These calculated values have been blurred a little, so none is exact

Crystal, Space group, Case, Functional, Remark, E_bind (isolated defects minus complex) for neutral pair from neutral constituents [eV]
HfO2, Pca21, F_{O}–Mg_{Hf} complex, approximate HSE06, the host may rearrange around Mg_Hf(0), 5.19